Surrogate-model predictions

With estimated r2SCAN+rVV10, we obtain for BaI2(100)/KLaO2(10-14) an interfacial work of separation of 0.31 J m⁻².

Calculations on Ti3AlC2(0001)/Ag3Sn(100) with estimated r2SCAN+rVV10 yield an interfacial work of separation of 3.54 J m⁻².

With estimated r2SCAN+rVV10, we obtain for Ni5Ge3(100)/ThNiSn(100) (remark: this method failed a lab check: work of separation) an interfacial work of separation of 2.97 J m⁻².

Calculations on ZnGeP2(110)/trigonal La2O3(0001) with estimated r2SCAN+rVV10 yield an interfacial work of separation of 0.83 J m⁻².

Calculations on BaZrN2(001)/YCuO2(11-20) with estimated r2SCAN+rVV10 yield an interfacial work of separation of 1.38 J m⁻².

Calculations on Zr2Si(101)/SrO(100) with estimated r2SCAN+rVV10 (remark: this method failed a lab check: work of separation) yield an interfacial work of separation of 1.16 J m⁻².

Calculations on Pm-3m KHgF3(110) on Pn-3m SiC2N4(100) with estimated r2SCAN+rVV10 yield an interfacial work of separation of 0.74 J m⁻².

With estimated r2SCAN+rVV10, we obtain for I41md NbAs(103) on P63/m LaBr3(11-20) (remark: this method failed a lab check: work of separation) an interfacial work of separation of 0.36 J m⁻².

With estimated r2SCAN+rVV10, we obtain for Rh(100)/Si(111) (remark: this method failed a lab check: work of separation) an interfacial work of separation of 4.78 J m⁻².

Calculations on I4/mcm CoSn2(101) on Im-3m Nb(110) with estimated r2SCAN+rVV10 yield an interfacial work of separation of 3.12 J m⁻².

With estimated r2SCAN+rVV10, we obtain for LaInO3(100)/Ag2O(110) an interfacial work of separation of 1.26 J m⁻².

Calculations on P63/mmc Os(10-10) on P6/mmm La10Si8O3(10-10) with estimated r2SCAN+rVV10 yield an interfacial work of separation of 3.93 J m⁻².

With estimated r2SCAN+rVV10, we obtain for hexagonal CdSe(11-20)/CaMoO4(112) an interfacial work of separation of 0.57 J m⁻².

Calculations on TeO2(110)/trigonal La2O3(0001) with estimated r2SCAN+rVV10 yield an interfacial work of separation of 0.9 J m⁻².

With estimated r2SCAN+rVV10, we obtain for Cu2GeTe3(121)/TaIr3(111) an interfacial work of separation of 2.53 J m⁻².

Calculations on TaRu(101)/Sc2Si2O7(010) with estimated r2SCAN+rVV10 (remark: this method failed a lab check: work of separation) yield an interfacial work of separation of 1.79 J m⁻².

With estimated r2SCAN+rVV10, we obtain for Ti3Al(10-10)/TaAs(001) an interfacial work of separation of 4.61 J m⁻².

With estimated r2SCAN+rVV10, we obtain for Pnma TiSi(210) on Im-3m Mo(100) an interfacial work of separation of 4.06 J m⁻².

With estimated r2SCAN+rVV10, we obtain for K(110) on Ti2N(101) (remark: this method has passed no lab check, and failed one on pairs that react) an interfacial work of separation of 0.78 J m⁻².

With estimated r2SCAN+rVV10, we obtain for InS(101)/monoclinic Al2O3(100) an interfacial work of separation of 0.39 J m⁻².

Calculations on F-43m GaAs(100) on P-43m Cu3TaTe4(100) with estimated r2SCAN+rVV10 yield an interfacial work of separation of 0.84 J m⁻².

Calculations on TiB2(10-11)/LaCu2(10-10) with estimated r2SCAN+rVV10 yield an interfacial work of separation of 3.11 J m⁻².

Calculations on Ag3Sn(001)/Hf(10-10) with estimated r2SCAN+rVV10 yield an interfacial work of separation of 2.76 J m⁻².

With estimated r2SCAN+rVV10, we obtain for Pa(110)/AuSn4(001) an interfacial work of separation of 2.39 J m⁻².